Estimated by a model fitted to DFT

At the surrogate HSE06 level, interstitial Fe next to an extra, interstitial Li atom in 4H-SiC [P63mc] (remark: shallow levels aren't counted) shows a transition level above valence band (+2/+1) of 1.5 eV.
At the ML-estimated HSE06 level, I on the O sublattice and interstitial Cu side by side in ferroelectric orthorhombic HfO2 (remark: shallow levels aren't counted) shows a ε(+5/+3) above the valence band maximum of 0.6 eV.
At the ML-predicted HSE06 level, the nearest-neighbour configuration of a single Ti atom replacing Ga and the Fe_Ga substitutional defect in wurtzite GaN [P63mc] shows a neutral-state association energy of 0.82 eV.
At the surrogate HSE06 level, a beryllium atom occupying a hafnium site paired with silicon replacing an oxygen atom in Hf0.5Zr0.5O2 in hafnia's polar orthorhombic form, with Hf and Zr in alternate (001) planes shows a complex binding energy with E_F at the host's own trapped hole's level of 2.69 eV.
At the ML-estimated HSE06 level, a complex of Mn occupying one Ga site and Mo occupying one Ga site at nearest-neighbour separation in β-Ga2O3 (remark: shallow levels aren't counted) shows an energy of the +1/0 transition above the valence band top of 2.51 eV.
At the ML-predicted r2SCAN level, As migration by the interstitial mechanism in Al2O3 [R-3c] (corundum, charge +1) shows a migration barrier of 2.15 eV.
According to ML-HSE06, the 1NN complex of Sr substituting for Zr with the P-on-O substitution in monoclinic ZrO2 has a charge-neutral pair binding energy of 4.08 eV.
According to estimated HSE06, Nb_i, q = +1 in silicon has a migration enthalpy of 2.06 eV.